Estimates for ideal, clean interfaces

V6Si5(010)/ZrRu(110) interface; estimated r2SCAN+rVV10; work of separation 4.21 J/m²
actinium(111)/niobium phosphide (101) interface; estimated r2SCAN+rVV10; work of separation 3.02 J/m²